Estimates for ideal, clean interfaces

Crystal; Theory; Remark; Work of separation [J/m²]
cubic iridium (110) deposited on rock-salt magnesium oxide (100); ML-predicted r2SCAN+rVV10; this method failed a lab check: work of separation; 1.2
P63/mmc Mg(10-11) on Pnma SrNbO3(010); ML-predicted r2SCAN+rVV10; -; 1.2
monoclinic Pd7Se2 (10-1) deposited on hexagonal magnesium (0001); ML-predicted r2SCAN+rVV10; -; 2.9
L12 NbIr3 (110) deposited on tetragonal Hf2Ge (112); ML-predicted r2SCAN+rVV10; -; 5
fcc silver (110) deposited on rock-salt lithium iodide (111); ML-predicted r2SCAN+rVV10; this method failed a lab check: work of separation; 0.6
hexagonal tungsten carbide (10-10) deposited on hexagonal sodium phosphide (10-10); ML-predicted r2SCAN+rVV10; this method failed a lab check: work of separation; 0.9
P63/mmc Nb2GaC(0001) on C2/m NbTe2(20-1); ML-predicted r2SCAN+rVV10; -; 2.2
orthorhombic Ag3Sn (001) deposited on orthorhombic palladium monogermanide (011); ML-predicted r2SCAN+rVV10; -; 1.6
fcc lead (111) deposited on CaCu5-type YCo5 (10-10); ML-predicted r2SCAN+rVV10; -; 2.6
half-Heusler ZrCoBi (110) deposited on trigonal CuScS2 (11-20); ML-predicted r2SCAN+rVV10; -; 1.4
AgMg (110)/rutile-type germanium dioxide (101) interface; ML-predicted r2SCAN+rVV10; this method failed a lab check: a work of adhesion's change between two substrates; 2.7
monoclinic niobium diantimonide (001) deposited on triclinic CaGe2O5 (10-1); ML-predicted r2SCAN+rVV10; this method failed a lab check: work of separation; 2
tetragonal NbPd3 (112) deposited on rhombohedral chromium tribromide (0001); ML-predicted r2SCAN+rVV10; this method failed a lab check: work of separation; 0.6
rhombohedral sodium yttrium sulfide (0001) deposited on trigonal lanthanum oxysulfide (0001); ML-predicted r2SCAN+rVV10; -; 0.6
P-31c Ti3O(10-10) on P4/mbm RbAlF4(100); ML-predicted r2SCAN+rVV10; this method failed a lab check: work of separation; 0.9
tetragonal InGaP2 (100) [zincblende (110)] deposited on rock-salt magnesium oxide (100); ML-predicted r2SCAN+rVV10; -; 0.4
hexagonal hafnium (0001) deposited on rhombohedral calcium cyanamide (01-12); ML-predicted r2SCAN+rVV10; this method failed a lab check: work of separation; 1.4
orthorhombic rhodium(III) oxide (100) deposited on tetragonal copper zinc germanium sulfide (001); ML-predicted r2SCAN+rVV10; -; 1.5
P-6m2 GaSe(0001) on I4/mmm Na2HgO2(001); ML-predicted r2SCAN+rVV10; -; 0.2
Pm-3m Ni3Ge(111) on P63/mmc Zr(0001); ML-predicted r2SCAN+rVV10; -; 4.3
cubic LaPd3 (110) deposited on monoclinic titanium trisulfide (001); ML-predicted r2SCAN+rVV10; this method failed a lab check: work of separation; 1.7
AgMg (110)/Al-terminated Ta2AlC (0001) interface; ML-predicted r2SCAN+rVV10; this method has passed no lab check, and failed one on pairs that react; 2.4
I-42m Cu2HgGeS4(001) on P-43m Cu3NbSe4(100); ML-predicted r2SCAN+rVV10; -; 0.7
F-43m ZnS(110) on I-42m Cu2ZnGeSe4(001); ML-predicted r2SCAN+rVV10; -; 0.5